Machine-learning estimates (not calculations):

Calculations on Li<sub>2</sub>ZnSnSe<sub>3</sub>S [Cm] (T = 300 K) with ML-r2SCAN+rVV10 yield a lattice thermal conductivity of 7 W/(m K).

Calculations on Lu<sub>2</sub>O<sub>2</sub>S [P-3m1] (T = 300 K) with ML-r2SCAN yield a lattice thermal conductivity of 15 W/(m K).

Calculations on NaSc₂Ti₂Al₃O₁₂ [P1̄] (300 K) with ML-r2SCAN+U yield a lattice thermal conductivity of 5 W/(m K).

With ML-r2SCAN+rVV10, we obtain for ordered Ba<sub>0.2</sub>Ca<sub>0.8</sub>Se [C2/m] (T = 300 K) a lattice thermal conductivity of 4 W/(m K).

With ML-r2SCAN, we obtain for Li<sub>2</sub>InMoO<sub>8</sub> [Cmmm] (T = 300 K) a lattice thermal conductivity of 3.5 W/(m K).

With ML-r2SCAN, we obtain for YAl<sub>2</sub>N<sub>3</sub> [Cmc2<sub>1</sub>] (T = 300 K) a lattice thermal conductivity of 19 W/(m K).

Calculations on CeCdSbO [P4/nmm] (T = 300 K) with ML-r2SCAN yield a lattice thermal conductivity of 1.8 W/(m K).

Calculations on CsRb2Si9As9 [Pmn21] (at 300 K) with ML-r2SCAN+rVV10 yield a lattice thermal conductivity of 1.3 W/(m K).

With ML-r2SCAN, we obtain for BeSnAsP [Cc] (T = 300 K) a lattice thermal conductivity of 29 W/(m K).

With ML-r2SCAN, we obtain for Na<sub>2</sub>GeO<sub>3</sub> [Cmc2<sub>1</sub>] (T = 300 K) a lattice thermal conductivity of 5 W/(m K).

Calculations on ScAlInFeO<sub>8</sub> [Cmmm] (T = 300 K) with ML-r2SCAN yield a lattice thermal conductivity of 9 W/(m K).

With ML-r2SCAN, we obtain for Ba2Mg6BeO9 [R3] (at 300 K) a lattice thermal conductivity of 4 W/(m K).